Estimates, from a fitted model

For each compound: ML-estimated band gap E_g [eV]; ML-estimated average atomic volume [Å³/atom]; ML-estimated ΔH_f [eV/atom]
K₄BaAg₁₀Ti₂O₁₂ 2.0 16.7 -1.4
MnSr₀.₁Pb₁.₉O₄ 1.7 14.6 -1.6
SiAgP3O10 5.5 12.8 -2.4
K₂.₂₅Ag₀.₇₅CoO₃ 1.2 18.7 -1.3
Ca(LaO₂)₂ 5.2 15.8 -3.6
RbBiSiSe₄ 1.6 30 -0.72
CaHf0.6Ge0.4O3 5.2 11.9 -3.3
K₂FeGe₀.₆Si₂.₄Se₈ 1.9 27 -0.78
Ca₃.₄Lu₀.₆Bi₃ 0.27 31 -1.0
Zn₃(SbS₄)₂ 2.2 23 -0.55
Li6Ca2Mn2Zn3As8 0.77 18.9 -0.70
NdSe₀.₀₄S₁.₉₆ 2.1 22 -2.0
CrFSeSr 1.4 19.3 -2.3
Ba₂Cu₂Cd₂Se₅ 1.8 26 -1.2
K₃In₃Si₆.₈Ge₀.₂Se₂₀ 2.4 27 -0.77
Ag₂In₂GeO₆ 2.5 13.7 -1.4
KHgC3O3As3 (P21/m) 2.4 20 -0.45
Ga₀.₂₆Sb₀.₃Al₀.₇₄P₀.₇ 1.8 23 -0.53
SrErAgS₃ 2.7 23 -1.8
rubidium phosphide 0.9 41 -0.34
Rb₂Ti₀.₉₉Ga₀.₀₁Cu₂S₄ 2.2 23 -1.2
K₄Gd₃Ta₃W₂O₂₀ 3.6 14.4 -3.0
Ag₁.₈Na₀.₂O 1.5 16.4 -0.29
In1.56Ga0.44HgSe4 1.5 27 -0.56
Ge₂Sb₂Te₂S₃ 1.0 26 -0.27
Ce(GaS₂)₃ 2.3 22 -1.3
Cd₃Cu₆As₁₀Pb₂S₂₆ 1.4 22 -0.31
Sn₀.₉₉Mn₀.₀₁O₂ (P4₂/mnm, tetragonal) 3.7 11.8 -2.0
CuInSe4Si 1.9 24 -0.56
TiTl₂Si₃O₉ 3.6 14.0 -2.7
CeDySe₃ 1.1 26 -2.1
Al₀.₉₅Ga₀.₀₅As₀.₀₉Sb₀.₉₁ 1.5 28 -0.29